Values estimated by a neural network:

Compound; Symmetry; Case; Theory; Isotropic part of the surface stress tensor (positive for tension) [N/m]
NaHSO4; P21/c; (010) surface; ML-r2SCAN+rVV10; 0.2
Ba3Bi2O6(001); P-1, No. 2; -; ML-r2SCAN; 0.2
GaAuAl4; P4/mmm; (001) surface; ML-r2SCAN; 0.5
La5V3O7S6(001); Pmmn, No. 59; -; ML-r2SCAN; 0.8
Mg15Zn3Co8Rh4(101); P4/mmm, No. 123; -; ML-r2SCAN; 1.1
SrCaSn2O6(010); Pmn21, No. 31; -; ML-r2SCAN; 0.8
PrCuAs; P63/mmc; (10-12) surface; ML-r2SCAN; 0.8
La2IrGe2(20-1); C2/m, No. 12; -; ML-r2SCAN; 1.1